Estimated by a model fitted to DFT

ML-r2SCAN+rVV10 gives P63/mmc Ti2AlN(0001) on C2/m MnPS3(001) (remark: this method failed a lab check: work of separation) an ideal work of separation of 3.4 J m⁻². ML-r2SCAN+rVV10 gives the LaZn(100)/niobium monoboride (111) interface an ideal work of separation of 3.29 J m⁻². ML-r2SCAN+rVV10 predicts that the dititanium oxide (101̄0)/calcium tungstate (101) interface (remark: this method failed a lab check: work of separation) has an ideal work of separation of 1.68 J m⁻². ML-r2SCAN+rVV10 gives P4/mmm MnAl(001) on I-4 Ni3P(110) an ideal work of separation of 3.38 J m⁻². ML-r2SCAN+rVV10 gives the zirconium monotelluride (101̄1)/tetragonal hafnium oxide (001) interface (remark: this method failed a lab check: work of separation) an ideal work of separation of 1.49 J m⁻². ML-r2SCAN+rVV10 predicts that the titanium hydride (101)/rhombohedral alumina(0001) interface (remark: this method failed a lab check: work of separation) has an ideal work of separation of 0.79 J m⁻². ML-r2SCAN+rVV10 predicts that the platinum manganese (110)/TiRu(110) interface has an ideal work of separation of 4.36 J m⁻². ML-r2SCAN+rVV10 predicts that P63/mmc V2GaC(0001) on R-3m Sr2NBr(10-14) (remark: this method failed a lab check: work of separation) has an ideal work of separation of 1.12 J m⁻². ML-r2SCAN+rVV10 gives the nickel monoaluminide (111)/Fe₃Al₂Si₄(010) interface an ideal work of separation of 3.65 J m⁻². ML-r2SCAN+rVV10 gives the zinc indium selenide (100)/AgLaOS(001) interface an ideal work of separation of 0.64 J m⁻². ML-r2SCAN+rVV10 predicts that the palladium diantimonide (110)/cesium hydride (110) interface (remark: this method failed a lab check: work of separation) has an ideal work of separation of 1.02 J m⁻². ML-r2SCAN+rVV10 predicts that the iron(110)/ZrNi₃(101̄1) interface has an ideal work of separation of 4.25 J m⁻². ML-r2SCAN+rVV10 predicts that the aluminum(100)/lithium(110) interface has an ideal work of separation of 1.79 J m⁻². ML-r2SCAN+rVV10 gives Pt3Sn(111) on CaWO4(112) (scheelite structure) (remark: this method failed a lab check: a work of adhesion's change between two substrates) an ideal work of separation of 0.66 J m⁻². ML-r2SCAN+rVV10 gives the Bi₃Se₄(0001)/hexagonal zinc sulfide (101̄0) [4H polytype] interface (remark: this method failed a lab check: work of separation) an ideal work of separation of 0.24 J m⁻². ML-r2SCAN+rVV10 gives the Ta₂Se(001)/AgCd₂GaS₄(100) interface (remark: this method failed a lab check: work of separation) an ideal work of separation of 0.42 J m⁻².